{"formula": "NaTaO₃/KTaO₃ heterostructure grown on KTa₀.₂₅Sb₀.₇₅O₃(001)", "xc": "an ML model of a dielectric-dependent hybrid + SOC", "remark": "this method failed a lab check", "valence band lineup (first layer measured from the second layer) [eV]": 0.02}